Approximate values: calculated results with some random noise added.

Applied to P on Si's site next to interstitial O in beta-Si3N4 (P63/m), approximate HSE06 gives the binding energy (positive if they attract) (between neutral defects) as about 3.43 eV.
The approximate HSE06 value of the binding energy (positive if they attract) (between neutral defects) for N on O's site next to Si on In's site in bixbyite In2O3 (Ia-3) is about 0.94 eV.
Modelling Sb migration by the interstitial mechanism in MgO (Fm-3m, rock-salt, charge -1) with approximate HSE06, one finds that the migration barrier (in all three dimensions) is about 0.84 eV.
The approximate HSE06 data give the transition level above valence band (0/-1) for the fluorine–vacancy complex (F_O–V_Si) in sinoite (Si2N2O) (remark: the host may rearrange around F_O–v_Si(0)) as 2.18 eV.
The predicted vacancy formation energy for Ag migration by the vacancy mechanism in Nb (Im-3m, bcc, on Nb's site, paired with a vacancy of Nb), using approximate r2SCAN, is about 2.7 eV.
The approximate HSE06 data give the migration barrier (within the (0 0 1) plane) for vacancy-assisted diffusion of substitutional iron on lanthanum sites in hexagonal La2O3 (q=-3, unpaired electrons: 5) as 1.83 eV.
